Ag6MgF12 in R-3
functional: ML-r2SCAN+rVV10
predicted bandgap energy: 0.00 eV